Estimates for ideal, clean interfaces

compound	theory	remark	work of separation [J/m²]
WP<sub>2</sub>(010)/CaMoO<sub>4</sub>(101) stack	ML-estimated r2SCAN+rVV10	this method failed a lab check: work of separation	0.56
Nb(100)/SmRh(100) stack	ML-estimated r2SCAN+rVV10	-	4.6
Nb<sub>2</sub>GaC(0001)/Cu<sub>3</sub>Al(100) stack	ML-estimated r2SCAN+rVV10	-	4.18
I-4 Ti3Ge(110) on P63/mmc La(0001)	ML-estimated r2SCAN+rVV10	-	2.47
BaO<sub>2</sub>(001)/SrSe(100) stack	ML-estimated r2SCAN+rVV10	-	0.45
Cs2PtCl6(110) covered by Nb(110)	ML-estimated r2SCAN+rVV10	this method failed a lab check: work of separation	2.09
film of Na(110) on C49-type TiSi<sub>2</sub>(010)	ML-estimated r2SCAN+rVV10	this method has passed no lab check, and failed one on pairs that react	1.21
Pd<sub>3</sub>Sn(110)/BiInO<sub>3</sub>(100) stack	ML-estimated r2SCAN+rVV10	this method failed a lab check: work of separation	1.46
I4/mmm Pr2O2Te(103) on P-4m2 CdZnTe2(112) [zincblende (110)]	ML-estimated r2SCAN+rVV10	-	0.57
LaSe(100)/hexagonal NbN(10-10) stack	ML-estimated r2SCAN+rVV10	-	2.12
YB<sub>12</sub>(110)/Mo<sub>3</sub>Te<sub>4</sub>(01-12) stack	ML-estimated r2SCAN+rVV10	-	1.32
I4/mmm Ca2ZnN2(001) on I41/a SrMoO4(001)	ML-estimated r2SCAN+rVV10	-	0.61
AlTaO<sub>4</sub>(010)/SnSe<sub>2</sub>(0001) stack	ML-estimated r2SCAN+rVV10	-	0.43
NbTe<sub>4</sub>(111)/Os(10-11) stack	ML-estimated r2SCAN+rVV10	-	2.62
Pt<sub>2</sub>B(0001)/MoN(11-20) stack	ML-estimated r2SCAN+rVV10	-	3.03
Pd(111)/Sr(0001) stack	ML-estimated r2SCAN+rVV10	-	3.07
I-42d CuPN2(110) on R-3m LaCuO2(01-12)	ML-estimated r2SCAN+rVV10	-	1.52
PdSi(011)/BaGeO<sub>3</sub>(001) stack	ML-estimated r2SCAN+rVV10	this method failed a lab check: work of separation	1.26
Fe<sub>3</sub>Al<sub>2</sub>Si<sub>4</sub>(010)/Nb<sub>3</sub>Si<sub>2</sub>(110) stack	ML-estimated r2SCAN+rVV10	-	4.49
Ag<sub>2</sub>O(100)/HgF<sub>2</sub>(111) stack	ML-estimated r2SCAN+rVV10	-	1.09
Tm(10-10)/BaTe(100) stack	ML-estimated r2SCAN+rVV10	this method failed a lab check: work of separation	0.87
ErMg(100)/Ba<sub>3</sub>V<sub>2</sub>O<sub>8</sub>(01-12) stack	ML-estimated r2SCAN+rVV10	this method failed a lab check: work of separation	1.33
YIr<sub>2</sub>(111)/TaNi<sub>2</sub>(112) stack	ML-estimated r2SCAN+rVV10	-	4.94
Ni<sub>2</sub>Si(001)/YNi<sub>2</sub>(100) stack	ML-estimated r2SCAN+rVV10	-	3.64